A fitted model's guesses for known or invented materials (not simulated directly).

ML-DFT (r2SCAN) run on Cu₄Sn₃ (P-3m1, #164) finished: predicted energy gap = 0.0 eV
ML-DFT (r2SCAN) run on LaPa₂Cu₃ (P4/mmm, #123) finished: bulk elastic modulus = 87 GPa